## As4 Be1 Ga2 Sn1 (#121), (102) facet
an ML model of the study of adsorption in HSE06 (starting from r2SCAN's structures) results
adsorption energy of H by HSE06: -0.21 eV

## platinum monogermanide (PtGe) (#62), (011) facet
an ML model of the study of adsorption in HSE06+D4 (starting from r2SCAN's structures) results
adsorption energy of CO by HSE06+D4: -0.66 eV

## Ba1 Ho1 Li3 O4 (#12), (20-1) facet
an ML model of the study of adsorption in HSE06 (starting from r2SCAN's structures) results
adsorption energy of CH3 by HSE06: 1.64 eV

## Sc2Sb2Te5 (C2), (201) surface
ML-r2SCAN meta-GGA results
adsorption energy of H by r2SCAN: 0.23 eV